Machine-learning estimates, not calculations

m-HfO2, one W atom in place of a host Hf atom directly beside a single Mo atom replacing Hf by estimated HSE06 -> binding energy (positive if they attract) (Mo_Hf(+1) + W_Hf(+1) → Mo_Hf–W_Hf(+2)) -0.01 eV
bixbyite In2O3, S on O's site next to a vacancy of In by ML-predicted HSE06 -> reaction energy gain for S_O(+1) + v_In(0) → S_O–v_In(+1) 4.85 eV
4H-SiC, F_C-Mn_i complex by ML-HSE06 -> binding energy of the complex formed via F_C(0) + Mn_i(0) → F_C–Mn_i(0) 2.58 eV
wurtzite AlN, Fe substituting for Al paired with a Fe atom occupying an Al site by ML-HSE06 -> binding energy (positive if they attract) (Fermi level at the valence band's top) -0.29 eV